Machine-learning estimates, not calculations

- polar orthorhombic HfO2, W on the Hf site next to W substituting for Hf: ML-predicted HSE06 (remark: shallow levels aren't counted) charge transition level (0/-1) below the conduction band minimum 1.35 eV
- 4H-SiC [P63mc], Cl_C-Te_Si pair: surrogate HSE06 (remark: shallow levels aren't counted) energy of the +2/+1 transition below the conduction band bottom 1.26 eV